Surrogate-model predictions

| Formula | Theory | Remark | W_sep [J m-2] |
|---|---|---|---|
| Pnma NiSi(001) on Pnma Pt3Ge2(100) | surrogate r2SCAN+rVV10 | - | 3.27 |
| film of Pd3P2S8(0001) (P-3m1) on CdF2(111) (Fm-3m) | surrogate r2SCAN+rVV10 | - | 0.13 |
| film of SrSn(010) (Cmcm) on PtCoO2(01-12) (R-3m) | surrogate r2SCAN+rVV10 | - | 1.49 |
| film of BaTe3(001) (P-421m) on AlAs(100) (F-43m) | surrogate r2SCAN+rVV10 | - | 1.78 |
| R-3m TlErS2(0001) on Immm Sr2PdO3(101) | surrogate r2SCAN+rVV10 | - | 0.76 |
| film of FeAl6(001) (Cmcm) on ScPtSb(110) (F-43m) | surrogate r2SCAN+rVV10 | this method failed a lab check: work of separation | 2.01 |
| film of Mo3Ge(100) (Pm-3n) on Ti5Si4(101) (P41212) | surrogate r2SCAN+rVV10 | - | 4.22 |
| film of CaAg(111) (Cmcm) on Mo2C(111) (Pbcn) | surrogate r2SCAN+rVV10 | - | 2.44 |